# Values estimated by a neural network for known or invented materials

ML-r²SCAN run on AlSb (001)/ZrRh3 interface finished: γ_int = 0.01 J/m2
ML-r²SCAN run on Si (110)/La2Sn5 interface finished: γ_int = 0.60 J/m2